Machine-learning estimates, not calculations

estimated r2SCAN+rVV10 predicts that P4/mbm Mo3B2(100) on I-42d CuGaTe2(110) (remark: this method failed a lab check: work of separation) has a work of separation of 2.47 J/m².

estimated r2SCAN+rVV10 predicts that Pca21 ZrO2(210) with an I-42d CuAlS2(101) overlayer has a work of separation of 1.27 J/m².

estimated r2SCAN+rVV10 gives P63/mmc Hf3Al3C5(0001) with a P4/nmm InBi(102) overlayer a work of separation of 1.54 J/m².

estimated r2SCAN+rVV10 predicts that P-1 Nb2Se9(001) on I4/mmm K2HgO2(001) has a work of separation of 0.18 J/m².

estimated r2SCAN+rVV10 gives I4/mmm TiH2(101) on Fm-3m PbS(111) (remark: this method failed a lab check: work of separation) a work of separation of 0.54 J/m².

estimated r2SCAN+rVV10 predicts that P63/mmc Sr(10-11) with a Fm-3m Pt(100) overlayer has a work of separation of 3.27 J/m².

estimated r2SCAN+rVV10 gives Fm-3m ErAs(100) on Fm-3m Rh2P(110) a work of separation of 2.01 J/m².

estimated r2SCAN+rVV10 predicts that Pnma NiSi(001) with an Im-3m Nb(100) overlayer has a work of separation of 4.68 J/m².

estimated r2SCAN+rVV10 gives Fm-3m Rh(100) with a C2/m Ni3Sn4(001) overlayer a work of separation of 3.75 J/m².

estimated r2SCAN+rVV10 gives Im-3m W(110) with a P4/mmm FePt(001) overlayer a work of separation of 5.71 J/m².

estimated r2SCAN+rVV10 predicts that P21/c MoO2(010) with an Im-3m Cr(100) overlayer has a work of separation of 2.66 J/m².

estimated r2SCAN+rVV10 predicts that Pm-3m HfRu(100) with an I4/mmm Gd2BiO2(103) overlayer has a work of separation of 2.84 J/m².